Estimated by a model fitted to DFT

* bixbyite indium oxide (Ia-3), N-Y pair (N$_\text{O}$–Y$_\text{In}$): ML-predicted HSE E$_{b}$ (> 0 is attractive) for N$_\text{O}^{•••}$ + Y$_\text{In}^{×}$ → (N$_\text{O}$–Y$_\text{In}$)$^{•••}$ 0.01 eV
* garnet YAG, C$_\text{i}$ diffusion, q=0: surrogate HSE migration barrier 1.46 eV
* alpha-alumina, F-O pair (F$_\text{O}$–O$_\text{i}$): surrogate HSE E$_{b}$ (> 0 is attractive) for F$_\text{O}^{•}$ + O$_\text{i}$′′ → (F$_\text{O}$–O$_\text{i}$)′ 2.13 eV
* β-Ga2O3 (C2/m), La on Ga's site next to Li on Ga's site: surrogate HSE E$_{b}$ (> 0 is attractive) for La$_\text{Ga}^{×}$ + Li$_\text{Ga}$′′ → (La$_\text{Ga}$–Li$_\text{Ga}$)′′ 0.31 eV
* hafnium silicate (I4$_{1}$/amd), pair made of a P-on-Si substitution and the vanadium interstitial: surrogate HSE E$_{b}$ (> 0 is attractive) for P$_\text{Si}^{•}$ + vanadium$_\text{i}^{•}$ → (P$_\text{Si}$–vanadium$_\text{i}$)$^{••}$ -0.06 eV
* low quartz (silica), N-Se pair (N$_\text{O}$–Se$_\text{O}$): ML-HSE E$_{b}$ (> 0 is attractive) for N$_\text{O}^{×}$ + Se$_\text{O}^{×}$ → (N$_\text{O}$–Se$_\text{O}$)$^{×}$ 0.36 eV
* cassiterite (tin dioxide), N-Si pair (N$_\text{O}$–Si$_\text{Sn}$): ML-HSE (remark: shallow levels aren't counted) charge-state transition level (5+/4+) referenced to the VBM 0.52 eV
* 3C-SiC (F-43m), Ga on C's site next to In on C's site: ML-HSE (remark: shallow levels aren't counted) charge-state transition level (2+/+) referenced to the VBM 0.55 eV
* silicon, Te-Co pair (Te$_\text{Si}$–Co$_\text{i}$): ML-estimated HSE E$_{b}$ (> 0 is attractive) for Te$_\text{Si}^{••}$ + Co$_\text{i}^{•}$ → (Te$_\text{Si}$–Co$_\text{i}$)$^{•••}$ -0.83 eV
* rhombohedral lithium tantalate, Cu$_\text{i}$ diffusion, q=0: ML-r²SCAN migration barrier 0.77 eV
* monoclinic hafnium oxide, B-F pair (B$_\text{Hf}$–F$_\text{i}$): surrogate HSE E$_{b}$ (> 0 is attractive) for neutral defects 1.84 eV
* h-boron nitride, Sr-Cu pair (Sr$_\text{B}$–Cu$_\text{i}$): estimated HSE (remark: shallow levels aren't counted) charge-state transition level (-/2-) referenced to the VBM 5.37 eV
* HZO (Pc), Ca-Fe pair (Ca$_\text{Zr}$–Fe$_\text{Hf}$), ordered alloy: ML-HSE E$_{b}$ (> 0 is attractive) for neutral defects 0.7 eV
* gallium arsenide, Ta$_\text{i}$ diffusion, q=+5: ML-estimated HSE migration barrier 2.21 eV
* Si2N2O (Cmc21), C on O's site next to Y on Si's site: ML-HSE (remark: shallow levels aren't counted) charge-state transition level (3+/2+) referenced to the VBM 0.58 eV
* tetragonal strontium titanate (I4/mcm), Sc-C pair (Sc$_\text{Ti}$–C$_\text{i}$): surrogate HSE E$_{b}$ (> 0 is attractive) for neutral defects 2.67 eV
* gallium nitride, F$_\text{i}$ diffusion, q=+1: surrogate r²SCAN migration barrier 1.84 eV
* magnesium oxide, Li-N pair (Li$_\text{Mg}$–N$_\text{O}$): ML-estimated HSE E$_{b}$ (> 0 is attractive) for Li$_\text{Mg}$′ + N$_\text{O}$′ → (Li$_\text{Mg}$–N$_\text{O}$)′′ -0.65 eV
* rutile titanium dioxide, Na-O pair (Na$_\text{Ti}$–O$_\text{i}$): ML-predicted HSE (remark: shallow levels aren't counted) charge-state transition level (0/-) under the CBM 2.61 eV
* wurtzite ZnO (P63mc), vacancy of O next to interstitial Zn: estimated HSE E$_{b}$ (> 0 is attractive) for V$_\text{O}^{×}$ + Zn$_\text{i}^{••}$ → (V$_\text{O}$–Zn$_\text{i}$)$^{••}$ 0.85 eV
* zinc-blende ZnS, V$_\text{Zn}$-mediated Si$_\text{Zn}$ diffusion, q=0: ML-HSE migration barrier 2.17 eV
* gallium antimonide, Ca-Ni pair (Ca$_\text{Ga}$–Ni$_\text{i}$): ML-HSE (remark: shallow levels aren't counted) acceptor ionization energy (0/-) 0.13 eV
* cubic yttrium oxide (Ia-3), Cl-H pair (Cl$_\text{O}$–H$_\text{i}$): estimated HSE E$_{b}$ (> 0 is attractive) for neutral defects 3.79 eV
* cadmium telluride, W$_\text{i}$ diffusion, q=0: ML-r²SCAN migration barrier 0.87 eV